Rough figures, taken from calculations and perturbed at random

When a single F atom replacing O and H at an interstitial site on neighbouring sites in bixbyite Y2O3 is calculated with approximate HSE06, the transition level above valence band (+2/0) is 3.05 eV.
When a lithium atom occupying a gallium site beside a boron atom occupying a gallium site in wurtzite GaN is calculated with approximate HSE06, the -1/-2 thermodynamic level (from VBM) is 1.55 eV.
We ran approximate HSE06 on a complex of a Ge vacancy and a H_i interstitial in tetragonal GeO2 (remark: v_Ge–H_i can rearrange into a lower defect; v_Ge(-4) may not be converged; v_Ge can rearrange into a lower defect) and found that its binding energy of the -3 complex is 3.59 eV.
We ran approximate HSE06 on the Ta-on-Hf substitution with C substituting for O as its nearest neighbour in polar orthorhombic HfO2 (remark: some electrons of C_O–Ta_Hf(-5) may be the host's own; C_O–Ta_Hf(-5) may not be converged) and found that its location of ε(-3/-5) above the valence band edge is 5.94 eV.
When Sc substituting for Ce in ceria (CeO2) is calculated with approximate HSE06 (remark: the host may rearrange around Sc_Ce(+1)), the CBM-referenced depth of ε(+1/-1) is 3.4 eV.
When Sn in interstitial configuration, q = 0 in LaAlO3 (rhombohedral) is calculated with approximate HSE06 (remark: r2SCAN's barrier changed by -0.60 eV from the smaller supercell to the larger, so it may not be converged in the cell's size), the migration energy (in all three dimensions) is 1.55 eV.
We ran approximate HSE06 on interstitial K, q = +1 in InGaZnO4 (P2/m) (ordered crystalline) (remark: r2SCAN's barrier changed by -0.36 eV from the smaller supercell to the larger, so it may not be converged in the cell's size; In r2SCAN a form with the displaced host atom further from the guest, or the host further rearranged, lies up to 0.2 eV below the lowest compact form) and found that its migration energy (along [0 1 0]) is 1.11 eV.
When In on Ga's site next to a vacancy of Ga in monoclinic Ga2O3 is calculated with approximate HSE06 (remark: In_Ga–v_Ga can rearrange into a lower defect; v_Ga can rearrange into a lower defect), the binding energy of the neutral pair is -0.07 eV.
When Si on the Cd site paired with a Cd vacancy [0] in CdTe (F-43m) (zinc-blende) is calculated with approximate r2SCAN, the migration barrier (in all three dimensions) is 2.69 eV.
When the Mg_Al-N_O pair in θ-Al2O3 is calculated with approximate HSE06, the E(+2/+1) − E_VBM is 0.45 eV.
When the C_O-F_i pair in monoclinic ZrO2 (P21/c) is calculated with approximate HSE06 (remark: C_O–F_i(0) can rearrange into a lower defect; the host may rearrange around C_O–F_i(0); C_O–F_i(-1) can rearrange into a lower defect; the host may rearrange around C_O–F_i(-1); C_O–F_i can rearrange into a lower defect), the (0/-1) level measured from the valence band maximum is 3.14 eV.
When vacancy-mediated Pd diffusion in TaN (P-6m2) (WC-type, on Ta's site, paired with a vacancy of Ta) is calculated with approximate r2SCAN, the migration barrier (within the (0 0 1) plane) is 2.6 eV.
We ran approximate HSE06 on the 1NN complex of the La_Zr substitutional defect with an empty O lattice site in HfZrO4 (Pc) (an ordered alloy) and found that its energy of the +2/+1 transition above the valence band top is 0.76 eV.
When the C_Ge-V_Ge pair in the 0 charge state in Ge (diamond-cubic) is calculated with approximate HSE06 (remark: The final single points moved r2SCAN's barrier by -0.16 eV, so it depends on the k-points, or on which electronic state a run finds; At the lowest form or the saddle a carrier is only weakly bound, and spreads over much of the supercell), the rate-limiting migration barrier (in all three dimensions) is 1.75 eV.
When an interstitial F atom and B substituting for Si side by side in 4H-SiC is calculated with approximate HSE06 (remark: B_Si–F_i can rearrange into a lower defect; at or just beyond a band edge in HSE06), the +1/0 thermodynamic level (from VBM) is 0.19 eV.
We ran approximate HSE06 on a single Al atom replacing Si next to the In-on-Si substitution in Si-I and found that its binding energy evaluated at the conduction band's bottom is -0.81 eV.